Approximate values: calculated results with some random noise added.

Result for rhombohedral CuAlO<sub>2</sub>(01-12) on chalcopyrite CuAlTe<sub>2</sub>(110), approximate r2SCAN+rVV10 with HSE06 band edges level, barrier height for electrons going from the substrate to the film: -0.22 eV.
Approximate r2SCAN+rVV10 with HSE06 band edges predicts the barrier height for electrons going from the substrate to the film for trigonal La<sub>2</sub>O<sub>2</sub>Se(01-11) on anti-PbCl2-type Cs<sub>2</sub>S(001) to be about -0.69 eV.
For the barrier height for electrons going from the substrate to the film of λ-LaBO<sub>3</sub>(100) on rhombohedral ZnPtF<sub>6</sub>(01-12), approximate r2SCAN+rVV10 with HSE06 band edges yields about 3.83 eV.
The short answer is that the approximate r2SCAN+rVV10 with HSE06 band edges barrier height for electrons going from the substrate to the film for monoclinic CaGa<sub>4</sub>O<sub>7</sub>(20-1) on hexagonal BaAgP(0001) is about 0.21 eV.
At the approximate r2SCAN+rVV10 with HSE06 band edges level, the barrier height for electrons going from the substrate to the film for trigonal BiPO<sub>4</sub>(0001) on rhombohedral Sb<sub>2</sub>TeSe<sub>2</sub>(0001) is about 2.33 eV.
[approximate r2SCAN+rVV10 with HSE06 band edges] The barrier height for electrons going from the substrate to the film for cubic HfO<sub>2</sub>(110) on orthorhombic GeSe(100) is 1.0 eV.
For the barrier height for electrons going from the substrate to the film of cubic AlAs(110) on tetragonal HgCdTe<sub>2</sub>(100) [zincblende (110)], approximate r2SCAN+rVV10 with HSE06 band edges yields 1.62 eV.
In the approximate r2SCAN+rVV10 with HSE06 band edges description of monoclinic HfS<sub>3</sub>(001) on trigonal ThCu<sub>2</sub>P<sub>2</sub>(0001), the barrier height for electrons going from the substrate to the film is about 0.81 eV.
Q: What is the approximate r2SCAN+rVV10 with HSE06 band edges barrier height for electrons going from the substrate to the film for tetragonal CdAs<sub>2</sub>(100) on rhombohedral InBO<sub>3</sub>(10-14)? A: about -0.45 eV.
